Surrogate-model predictions

surrogate r²SCAN+rVV10 run on Ti(0001) on MoSi2(110) (molybdenum disilicide structure) (remark: this method has passed no lab check, and failed one on pairs that react) finished: interfacial work of separation = 4.61 J/m²
surrogate r²SCAN+rVV10 run on P42/mnm MoO2(101) on P6222 NbGe2(0001) finished: interfacial work of separation = 2.19 J/m²
surrogate r²SCAN+rVV10 run on Na(110)/Nb3Au(110) stack finished: interfacial work of separation = 1.39 J/m²
surrogate r²SCAN+rVV10 run on LaTe(100)/Nb(100) stack finished: interfacial work of separation = 2.12 J/m²
surrogate r²SCAN+rVV10 run on NiS(11-20)/Hf2N2S(01-11) stack (remark: this method failed a lab check: work of separation) finished: interfacial work of separation = 0.74 J/m²
surrogate r²SCAN+rVV10 run on Pd2Ge(11-21)/Hf(0001) stack finished: interfacial work of separation = 3.92 J/m²
surrogate r²SCAN+rVV10 run on Al(111)/Sb2Te(0001) stack finished: interfacial work of separation = 0.69 J/m²
surrogate r²SCAN+rVV10 run on P-43m Cu3NbSe4(100) on Pnma SrHfO3(010) finished: interfacial work of separation = 1.06 J/m²
surrogate r²SCAN+rVV10 run on Mo3B2(110)/PbBrF(001) stack (remark: this method failed a lab check: work of separation) finished: interfacial work of separation = 0.91 J/m²
surrogate r²SCAN+rVV10 run on Nb3Al2C(110)/PtS(101) stack (remark: this method failed a lab check: work of separation) finished: interfacial work of separation = 3.4 J/m²
surrogate r²SCAN+rVV10 run on CoAl(110) on top of anatase-type TiO2(001) (remark: this method failed a lab check: a work of adhesion's change between two substrates) finished: interfacial work of separation = 1.4 J/m²
surrogate r²SCAN+rVV10 run on TmTl(100)/LaPb3(100) stack finished: interfacial work of separation = 2.02 J/m²
surrogate r²SCAN+rVV10 run on fcc Co(100)/Pd2B(101) stack finished: interfacial work of separation = 3.8 J/m²
surrogate r²SCAN+rVV10 run on Ni3Ge(110)/YPO4(110) stack (remark: this method failed a lab check: work of separation) finished: interfacial work of separation = 1.3 J/m²
surrogate r²SCAN+rVV10 run on Ta(110)/Zr5Al3C(10-10) stack finished: interfacial work of separation = 4.23 J/m²
surrogate r²SCAN+rVV10 run on AlGaN2(010) [wurtzite (10-10)]/CaSO4(001) stack finished: interfacial work of separation = 0.55 J/m²
surrogate r²SCAN+rVV10 run on YPt2(110)/La2Hf2O7(110) stack (remark: this method failed a lab check: work of separation) finished: interfacial work of separation = 1.22 J/m²
surrogate r²SCAN+rVV10 run on PrMg2(111)/InP(110) stack (remark: this method failed a lab check: work of separation) finished: interfacial work of separation = 2.06 J/m²
surrogate r²SCAN+rVV10 run on Sr3BiN(110)/cubic GeTe(110) stack finished: interfacial work of separation = 0.83 J/m²
surrogate r²SCAN+rVV10 run on P63/mmc La(0001) on P42/mnm SnO2(110) (remark: this method failed a lab check: work of separation) finished: interfacial work of separation = 3.15 J/m²
surrogate r²SCAN+rVV10 run on TaN(11-20) [P-6m2]/MgGeN2(010) stack (remark: this method failed a lab check: work of separation) finished: interfacial work of separation = 3.36 J/m²
surrogate r²SCAN+rVV10 run on TiB2(0001)/Ba5Ta4O15(0001) stack (remark: this method failed a lab check: work of separation) finished: interfacial work of separation = 0.85 J/m²
surrogate r²SCAN+rVV10 run on Cu3Au(111) on top of B-ended MgB2(0001) (remark: this method has passed no lab check, and failed one on pairs that react) finished: interfacial work of separation = 3.59 J/m²
surrogate r²SCAN+rVV10 run on Al(111) on top of Zr-ended CaZrO3(010) (remark: this method failed a lab check: a work of adhesion's change between two substrates) finished: interfacial work of separation = 1.3 J/m²